Estimated by a model fitted to DFT

Task: estimate the ML-predicted r2SCAN+rVV10 result for hexagonal Re(10-10)/orthorhombic BaCO3(100) (remark: this method failed a lab check: work of separation).
Answer: work of interfacial separation 1.08 J/m²

Task: estimate the ML-predicted r2SCAN+rVV10 result for trigonal SnSe2(0001)/cubic ZnSe(111)B.
Answer: work of interfacial separation 0.43 J/m²

Q: What does ML-predicted r2SCAN+rVV10 give for cubic Ca(111)/cubic HfC(100)?
A: The work of interfacial separation is 1.67 J/m².

Q: What does ML-predicted r2SCAN+rVV10 give for Fm-3m YSb(100) on Im-3m W(110)?
A: The work of interfacial separation is 2.48 J/m².

Task: estimate the ML-predicted r2SCAN+rVV10 result for TaN(10-10) [P-62m]/monoclinic Ta6S(001).
Answer: work of interfacial separation 4.44 J/m²

Q: What does ML-predicted r2SCAN+rVV10 give for monoclinic CuAl(10-1)/cubic Ge(100) (remark: this method failed a lab check: work of separation)?
A: The work of interfacial separation is 2.41 J/m².

Q: What does ML-predicted r2SCAN+rVV10 give for rhombohedral NiS(10-11)/trigonal Tm2O2S(0001) (remark: this method failed a lab check: work of separation)?
A: The work of interfacial separation is 0.79 J/m².

Q: What does ML-predicted r2SCAN+rVV10 give for the Cr(110)–B-terminated AlB2(0001) interface (remark: this method has passed no lab check, and failed one on pairs that react)?
A: The work of separation (WoS) is 4.79 J/m².